Output of a DFT surrogate (not calculations)

We ran ML-r2SCAN on the (001) surface of orthorhombic praseodymium tungsten oxide (Pr2WO6) (P2_12_12_1, orthorhombic) (from the bulk band edges) (remark: 4f levels left out) and found that its E_vac − E_VBM is 6.44 eV.
We ran ML-r2SCAN with HSE06's shift on amorphous 27Bi2O3–54TeO2–11.7Ta2O5–7.3Nb2O5 (mol%) (remark: a learned potential made the glass; this method failed a lab check) and found that its predicted Eg (Tauc) is 3.67 eV.
When cubic scandium manganese sulfide (ScMnS4) (F-43m, cubic) is calculated with ML-r2SCAN, the bulk modulus B0 is 47.4 GPa.
When the SrxPb1−xSnO3 (x = 0.5)–PbTiO3 heterointerface, coherently strained to (001)-oriented PrScO3 is calculated with an ML model of a dielectric-dependent hybrid + SOC (remark: this method failed a lab check), the CBO (PbTiO3 relative to Sr0.5Pb0.5SnO3) is -0.42 eV.
When amorphous 61.3Al2O3–18.9Lu2O3–19.8TiO2 (mol%) is calculated with ML-r2SCAN with HSE06's shift (remark: a learned potential made the glass; this method failed a lab check), the predicted Eg (Tauc) is 4.45 eV.
When a-Si0.96Nb0.04O1.347N0.449 is calculated with ML-r2SCAN with HSE06's shift (remark: a learned potential made the glass; this method failed a lab check), the predicted Eg (Tauc) is 4.20 eV.
We ran ML-HSE06 on triclinic aluminum hafnium oxide (Al4HfO8) (P-1, triclinic) and found that its predicted bandgap energy is 5.97 eV.
We ran ML-r2SCAN with HSE06 band edges on a Te-on-Dy antisite defect in monoclinic Dy4N2Te3 (P2_1/c, monoclinic) (in the growth regime where the defect forms most readily) (remark: further charges may be stable) and found that its formation energy ΔEf with the Fermi level at the center of the bandgap is 3.10 eV.